Q: What does ML-r²SCAN with HSE06 band edges give for a nitrogen-on-aluminum antisite defect (N_Al) in AlCa2N4P (Pmn21) (Δμ at the growth limit of lowest defect ΔH_f) (remark: further charges may be stable)?
A: The formation energy (charge +1, Fermi level at VBM) is 5.51 eV.

Task: estimate the ML-r²SCAN result for CO9Ra3WZn (P63mc) (temperature: 300 K).
Answer: 90% thermal conductivity accumulation frequency 140 1/cm